Estimates, from a fitted model

Columns: ML-estimated fundamental gap [eV]; ML-estimated formation energy [eV/atom]; ML-estimated mean atomic volume [Å³/atom]
Ca₂CuO₂I₂ is 1.90 -2.0 21.7
Zn₀.₃₇Cd₂.₆₃P₂ is 0.80 -0.22 22.3
Ce₀.₅Sm₀.₅O₁.₉ is 3.21 -3.8 13.60
orthorhombic Y₂SnS₅ (Pbam, no. 55) is 1.50 -1.7 20.6
Ba₃CdPtO₆ is 2.47 -2.2 16.07
rhombohedral Ge₃.₉₆Si₀.₀₄S₃Se (R3m, no. 160) is 1.45 -0.33 21.8
PbTl₀.₅Na₀.₅S₃ is 1.54 -0.45 24.8
In₀.₉Ga₀.₁Ag₁.₇₅Sb₅.₇₅Se₁₁ is 0.97 -0.27 26.3
NiSe₀.₀₂O₀.₉₈ is 3.68 -1.2 9.18
rhombohedral KNdO₂ (R-3m, no. 166) is 5.11 -2.9 17.65
monoclinic Cs₀.₈Rb₀.₂SbSe₂ (P2₁/c, no. 14) is 1.67 -0.76 35.0
NiO₀.₇Te₀.₃ is 0.76 -0.8 12.06
ZnAl₀.₃Ga₁.₇O₄ is 4.77 -2.3 10.28
NbLiSe₂O₇ is 3.80 -1.7 13.43
rhombohedral C₂Cl₂F₆O₆Zn (R-3, no. 148) is 6.92 -1.0 14.18
Cs₃Sb₁.₆₆Bi₀.₃₄Cl₉ is 2.85 -1.6 33.2
Al₀.₈Au₀.₂SI is 2.15 -0.9 30.3
Li₂CrWO₆ is 2.08 -2.3 9.93
AgCd₂In₀.₉₆Ga₀.₀₄Se₄ is 1.19 -0.58 27.7
SiNiAg₂S₄ is 1.56 -0.48 19.46
SrRbF₃ is 10.25 -3.7 20.1
K₃Tm₃H₈O₁₀ is 5.53 -2.2 10.95
BaLi₂Ta₂O₇ is 3.82 -3.0 12.18
Ce₀.₉₅Nd₀.₀₅In₃S₆ is 1.07 -1.2 22.6
TlAg₆S₄ is 1.02 -0.17 20.8
tetragonal P₀.₀₂Ge₀.₉₈S₂ (I-42d, no. 122) is 3.40 -0.45 23.4
Rb₂SnGe₃I₁₀ is 1.76 -0.68 40.1
La₅P₂S₉Cl₃ is 3.15 -1.9 24.5
Zn₁.₀₀₇Te₀.₉₄₅As₀.₀₀₁₅Sb₀.₀₄₇₅ is 2.07 -0.58 28.3
LiLaGeS₄ is 3.18 -1.5 22.4
Pr₂FeO₄ is 1.74 -3.1 13.63
Al₀.₄₃Ga₀.₅₇N is 4.36 -1.1 11.00